Estimated by a model fitted to DFT

Compound & Space group & System & Method & Result \\
\hline
cubic AsB & F-43m & (Hf_B–O_i) defect complex & surrogate DFT-HSE06 & Eb for Hf_B^{•} + O_i^{×} -> (Hf_B–O_i)^{•} (energy cost of separating the pair) 0.46 eV \\
3C-CSi & - & (B_C–S_C) defect complex & estimated DFT-HSE06 & Eb for EF = Ev + Eg/2 (energy cost of separating the pair) 0.95 eV \\
TiO2 & P42/mnm & Mo migration by the interstitial mechanism, rutile, charge +6 & surrogate DFT-r2SCAN & migration barrier 1.28 eV \\
theta-Al2O3 & C2/m & (In_Al–Li_i) defect complex & ML-predicted DFT-HSE06 & Eb for EF = Ev + Eg/2 (energy cost of separating the pair) 0.06 eV \\